ML estimates

formula & space group & case & method & surface formation energy [J/m^2] \\
\hline
cubic BaBiAlSnO$_6$ & F$\bar{4}$3m, no. 216 & (110) surface & ML-r2SCAN & 1.1 \\
trigonal Na$_6$AgEu$_2$ & P$\bar{3}$m1, no. 164 & (01$\bar{1}$1) surface & ML-r²SCAN+rVV10 & 0.4 \\
cubic Sc$_3$SbTe$_3$ & I4$_1$32, no. 214 & (310) surface & ML-r²SCAN+rVV10 & 0.7 \\
monoclinic Sc$_6$Y$_5$S & C2/m, no. 12 & (40$\bar{1}$) surface & ML-r2SCAN & 1.1 \\